Machine-learning estimates, not calculations

film of Al(100) on ThN(111) by ML-estimated r2SCAN+rVV10 → work per unit area to separate the interface into two free surfaces 2.69 J/m²
film of RhSi(100) on TeO2(101) by ML-estimated r2SCAN+rVV10 (remark: this method failed a lab check: work of separation) → work per unit area to separate the interface into two free surfaces 1.25 J/m²
Fm-3m Fe3Al(100) on C2/m Gd3BiO3(100) by ML-estimated r2SCAN+rVV10 (remark: this method failed a lab check: work of separation) → work per unit area to separate the interface into two free surfaces 2.55 J/m²
film of MgSc2S4(100) on KF(100) by ML-estimated r2SCAN+rVV10 → work per unit area to separate the interface into two free surfaces 0.36 J/m²
P4/nmm AgLaOS(001) on Pnma AlO2H(100) by ML-estimated r2SCAN+rVV10 → work per unit area to separate the interface into two free surfaces 0.62 J/m²
film of Ni3Si(100) on SrPd2(100) by ML-estimated r2SCAN+rVV10 → work per unit area to separate the interface into two free surfaces 3 J/m²
P4/mmm NbIr(110) on P63/mmc Zr2InN(0001) by ML-estimated r2SCAN+rVV10 → work per unit area to separate the interface into two free surfaces 5.08 J/m²
film of Sr(10-11) on NbRu(110) by ML-estimated r2SCAN+rVV10 → work per unit area to separate the interface into two free surfaces 2.08 J/m²
film of CaIn2P2(0001) on La4Ti3O12(01-12) by ML-estimated r2SCAN+rVV10 → work per unit area to separate the interface into two free surfaces 0.87 J/m²
film of KNdTe2(10-11) on La2Pd2O5(100) by ML-estimated r2SCAN+rVV10 → work per unit area to separate the interface into two free surfaces 0.91 J/m²
film of ZrN(100) on ScAl3(100) by ML-estimated r2SCAN+rVV10 → work per unit area to separate the interface into two free surfaces 1.77 J/m²
I4/mcm Hf2Si(211) on Fm-3m KBr(100) by ML-estimated r2SCAN+rVV10 (remark: this method failed a lab check: work of separation) → work per unit area to separate the interface into two free surfaces 0.54 J/m²
P4/mmm FeNi(101) on Fm-3m PbS(110) by ML-estimated r2SCAN+rVV10 (remark: this method failed a lab check: work of separation) → work per unit area to separate the interface into two free surfaces 1.66 J/m²
I4/mmm VNi3(101) on P42/mmc PtS(110) by ML-estimated r2SCAN+rVV10 (remark: this method failed a lab check: work of separation) → work per unit area to separate the interface into two free surfaces 3.93 J/m²
P6/mmm NbAu2(10-10) on P-3m1 CaZn2P2(10-11) by ML-estimated r2SCAN+rVV10 (remark: this method failed a lab check: work of separation) → work per unit area to separate the interface into two free surfaces 2.36 J/m²
film of PbZrO3(001) on CsF(100) by ML-estimated r2SCAN+rVV10 → work per unit area to separate the interface into two free surfaces 1.59 J/m²
film of Ta5N6(0001) on Cu3Ge(100) by ML-estimated r2SCAN+rVV10 → work per unit area to separate the interface into two free surfaces 2.49 J/m²
film of ThNi2(0001) on YZn(110) by ML-estimated r2SCAN+rVV10 → work per unit area to separate the interface into two free surfaces 3.72 J/m²
CuZn(110)/WB(110) stack by ML-estimated r2SCAN+rVV10 (remark: this method has passed no lab check, and failed one on pairs that react) → reversible work per unit area to separate the interface into two free surfaces 2.94 J/m²
film of NbB2(10-11) on GeF2(011) by ML-estimated r2SCAN+rVV10 (remark: this method failed a lab check: work of separation) → work per unit area to separate the interface into two free surfaces 0.8 J/m²
film of MnPS3(001) on Na2S(111) by ML-estimated r2SCAN+rVV10 → work per unit area to separate the interface into two free surfaces 0.26 J/m²
R-3m NaTmS2(10-14) on P42/nmc ZrO2(001) by ML-estimated r2SCAN+rVV10 → work per unit area to separate the interface into two free surfaces 0.85 J/m²
film of Ni2In3(10-10) on GdTaO4(001) by ML-estimated r2SCAN+rVV10 (remark: this method failed a lab check: work of separation) → work per unit area to separate the interface into two free surfaces 0.84 J/m²
film of NbTe4(100) on Ag2O(100) by ML-estimated r2SCAN+rVV10 (remark: this method failed a lab check: work of separation) → work per unit area to separate the interface into two free surfaces 1.35 J/m²